{"formula": "B1 Ga2 S18 Y9", "sg": "Cmc21", "xc": "ML-r2SCAN+rVV10", "isotope-pure κph at T = 300 K, averaged over directions (BTE, r2SCAN) [W/(m K)]": 1.86}
{"formula": "Ag4 O8 Sc3 Y1", "sg": "C2/c", "case": "at 300 K", "xc": "ML-r2SCAN", "lattice contribution to thermal conductivity in the isotopically pure limit [W/(m K)]": 8.7}